Estimates, from a fitted model

Columns: ML-estimated elastic constant C44 [GPa]; ML-estimated mean atomic volume [Å³]; ML-estimated isotropic shear modulus [GPa]; ML-estimated thermal conductivity [W/(cm K)]; ML-estimated highest phonon frequency ω_max [wavenumbers]
V0.95Be0.05 | 37 13.59 44.4 0.27 359
cubic Au1.3Ni0.7 [Pm-3m] | 65 14.78 43.1 0.9 200
Hf(SO4)2 | 53 11.52 47.3 0.036 1295
BaAgF3 | 13 17.26 17.7 0.012 372
ErLu5GaPd4 | 30 21.6 29.7 0.12 194
Cu4N | 30 12.76 45.6 0.034 605
CuFe0.98Ni0.02O2 | 26 11.34 46.8 0.067 681
KBr2 | 4.2 35.2 4.81 0.0077 213
CsYF4 | 17 18.49 19.4 0.019 441
Zr0.83S0.17 | 51 21.0 47.8 0.022 346
C0.54Cr0.46 | 140 8.40 151 0.19 791
CeIn5Pd | 36 23.8 34.8 0.32 181
Br5GaKLi | 5.9 30.8 6.5 0.0057 351
Ga0.87Ni0.13Co | 90 12.01 76 0.26 285
hexagonal Os0.9Ru0.1 [P6_3/mmc] | 260 13.94 269 0.9 230
Ca3Ti4W4O23 | 59 12.19 59 0.023 948
AlS3 | 15 21.0 17.9 0.034 581
K0.98Cs0.02Cl | 6.0 31.5 9.1 0.050 148
Mn2.3571Nd0.0729Fe0.47Ca0.12Al1.98Si3O12 | 100 9.89 97 0.043 1011
Fe0.1Cu0.9 | 78 11.94 50 0.75 259
La0.86Nd1.14MgNi2 | 25 22.4 20.6 0.12 235
KBaF3 | 15 20.4 19.4 0.024 303
TiC0.7735N0.1365 | 190 10.56 195 0.38 679
Cd0.5Hg0.5Te | 16 33.8 14.3 0.013 151
Ni(PO2)2 | 35 12.13 33.6 0.045 1130
CaSc2Ti2N2O13 | 39 12.15 38.4 0.020 1282
In(HO)3 | 33 8.93 29.8 0.038 3430
DyAgSe2 | 25 24.8 23.8 0.009 187
Sb7Br3 | 21 32.8 12.8 0.010 192
Rb3H2I5 | 5.1 38.8 5.2 0.0062 997
Ge0.893Sn0.057Se | 23 23.9 17.0 0.011 238
Li2BaPb(PO4)2 | 38 12.87 35.2 0.015 1087